Predictions of a model fitted to DFT for possibly hypothetical materials.

| compound | functional | specific interface energy γ_i [J m⁻²] |
|---|---|---|
| interface between CuAl and Si(100) | ML-DFT (r2SCAN) | 1.19 |